Formula	Symmetry	Case	Functional	Remark	Result
bilayer OsOF2	-	-	ML-r2SCAN+rVV10	this method failed a lab check	work of separation 0.38 J/m^2
Sr₀.₅Ca₀.₅TiO₃/SrTiO₃ (substrate: SrTiO₃(001))	-	-	an ML model of a dielectric-dependent hybrid + SOC	this method failed a lab check	ΔEv (Sr₀.₅Ca₀.₅TiO₃ relative to SrTiO₃) -0.1 eV
orthorhombic La₂ZnN₃	Cmcm, #63	-	ML-r²SCAN	-	incompressibility 121 GPa
K₀.₅Ag₀.₅TaO₃/LaSc₀.₂₅Lu₀.₇₅O₃ (substrate: BiAl₀.₂₅Sc₀.₇₅O₃(001))	-	-	an ML model of a dielectric-dependent hybrid + SOC	this method failed a lab check	ΔEc (LaSc₀.₂₅Lu₀.₇₅O₃ relative to K₀.₅Ag₀.₅TaO₃) 3.1 eV
orthorhombic Ba₂CaAs₂	Pnma, #62	temperature: 300	ML-r2SCAN+rVV10	-	average lattice thermal conductivity κL at 300 K without isotope scattering (Boltzmann transport equation, r2SCAN) 0.8 W/m-K
Pnnm InS(010) covered by Fm-3m K₂O(111)	-	-	ML-r2SCAN+rVV10	this method failed a lab check	work of separation 0.4 J/m^2
rhombohedral TlK₂ScF₆	R-3, #148	-	ML-r²SCAN	-	mh 2.5 m0
trigonal Mn₉Zn₈Co₆As₂₀P	P3m1, #156	-	ML-r²SCAN	-	incompressibility 84 GPa
NbIr on β-Ga2O3(001)	-	-	ML-r2SCAN with HSE06 band edges	this method failed a lab check	n-type barrier height 0.1 eV
triclinic SrLa₁₅Ni₈O₃₂	P1, #1	-	ML-r2SCAN+U	-	electron effective mass 4 m0
tetragonal Ca₂CrNbO₆	I4/m, #87	-	ML-r2SCAN+U	without LO-TO splitting	highest Γ-point phonon frequency 822 cm^-1
triclinic Ca₆Mg₅Fe₂Si₁₁O₃₆	P1, #1	-	ML-r²SCAN	-	mh 19 m0
cubic MgAl₆P₄Te₄	F-43m, #216	(111)-oriented surface	ML-r²SCAN	-	surface energy per unit area 0.7 J/m^2
monoclinic CaMnBeP₂	P2₁/m, #11	-	ML-r²SCAN	-	ΔEf -0.9 eV per atom
cubic antiperovskite Mg₃SbN	-	(100)-oriented surface	ML-r²SCAN	-	ionization potential (IP) 4.3 eV
monoclinic Li₃ErCl₆	C2, #5	-	ML-r²SCAN	-	ΔEf -2.3 eV per atom
InAsSb (Sb content 25%)/InGaSb (In content 12.5%) (substrate: AlAs₀.₅Sb₀.₅(001))	-	-	ML-HSE06 + SOC	this method failed a lab check	ΔEv (InAs₀.₇₅Sb₀.₂₅ relative to In₀.₁₂₅Ga₀.₈₇₅Sb) -0.4 eV
amorphous Hf0.8Si0.2O2 on AlGaAs2	-	-	ML-r2SCAN with hybrid band edges	a learned potential made the glass; this method failed a lab check	ΔEc (Hf₀.₈Si₀.₂O₂ relative to AlGaAs₂) 1.6 eV
Ge₁₅As₁₆S₆₉ glass (at.%)	-	-	ML-r2SCAN+D3	a learned potential made the glass	predicted bandgap without tail states 2.4 eV
InGaN (In content 18.75%)/AlGaN (Al content 62.5%) (substrate: In₀.₁₈₇₅Ga₀.₈₁₂₅N(0001))	-	-	ML-HSE06 + SOC	this method failed a lab check	ΔEv (In₀.₁₈₇₅Ga₀.₈₁₂₅N relative to Al₀.₆₂₅Ga₀.₃₇₅N) 0.4 eV
InITe₃ homobilayer	-	-	ML-r2SCAN+rVV10	this method failed a lab check	work of separation 0.27 J/m^2
monoclinic Ra₅Ge₂N₆	C2/c, #15	-	ML-r²SCAN	-	ion-clamped dielectric constant (r²SCAN) 6.3
hexagonal CoMg₃O₈	P6₃mc, #186	-	ML-r2SCAN+U	without LO-TO splitting	highest Γ-point phonon frequency 893 cm^-1
MgCO3	R-3c	Pt on O's site	ML-r2SCAN with HSE06 band edges	further charges may be stable	(+/0) thermodynamic transition level above the valence band edge 2.7 eV